These notes report only estimates from a machine-learned model of what the named methods would give, not calculations or measurements. Some random noise has been added.

With ML-predicted hybrid DFT (HSE06), the binding energy (positive if they attract) (between neutral defects) for a pair made of substitutional bromine on the sulfur site and a native molybdenum interstitial in 2H-molybdenum disulphide (P6₃/mmc) is 0.50 eV.
Question: For a pair made of molybdenum-site rhenium and molybdenum-site tantalum (ReMo–TaMo) in 2H-molybdenum disulfide, what is the binding energy of the complex (positive = bound) for neutral pair from neutral constituents in ML-predicted hybrid DFT (HSE06)? Answer: 0.4 eV.
Using ML-predicted hybrid DFT (HSE06), we find that the binding energy E_b (neutral defects, isolated defects minus complex) for a nearest-neighbor C_i–Li_Si pair in diamond cubic silicon (Fd-3m, No. 227) is 3.6 eV.
With ML-predicted hybrid DFT (HSE06), the binding energy (positive if they attract) (between neutral defects) for interstitial Pd next to Zn incorporated on the Ge sublattice in zinc-blende SiGe (atomically ordered alloy) is 1.4 eV.
The ML-predicted hybrid DFT (HSE06) result for the binding energy (positive if they attract) (between neutral defects) of Mn_i–B_Ga in InGaZnO4 (P2/m, ordered mixed crystal) is about 1.88 eV.
Estimated relaxed film-substrate work of separation for Cu(111) on CaO(001) with fluorine at a coverage of 2/3 ML where the two meet (remark: this method failed a lab check: a work of adhesion's change between two substrates) (ML-predicted r2SCAN+rVV10): 1.5 J/m^2.
Question: For the Ti_i defect added to the vacancy-centred Si4V cluster in diamond-cubic germanium (Fd-3m), what is the sequential binding energy (energy with which the preformed neutral cluster holds one further neutral interstitial) in ML-predicted hybrid DFT (HSE06)? Answer: 3.58 eV.
Note on interstitial hafnium complexed with a hydrogen substitutional on oxygen (Hfᵢ–H_O) in tetragonal germanium dioxide: binding energy of the complex for neutral pair from neutral constituents (positive = bound) with ML-predicted hybrid DFT (HSE06) is about 0.7 eV.
For a substitutional antimony atom at the junction of La and Ge(110) (remark: an idealized interface), ML-predicted DFT (r2SCAN) gives the best-site segregation energy as -1.73 eV.
In this work, the total neutral-cluster binding energy for a single As3V defect in Ge (germanium) at the ML-predicted hybrid DFT (HSE06) level is 4.5 eV.
Using ML-predicted DFT (r2SCAN), we find that the relaxed separation energy per unit area for Mo(110) deposited over silicon impurities at 2.9e14 cm⁻² on Na2O(111) (remark: not checked against measurements) is about 1.1 J/m^2.
